ML-hybrid DFT (HSE06) predicts that K2ScInO4 (P-3m1, no. 164) has an estimated Eg^dir of 4.72 eV.
ML-r2SCAN+U+rVV10 gives Cs2K4UCo2Br13 (R3, no. 146) an estimated Eg^dir of 1.59 eV.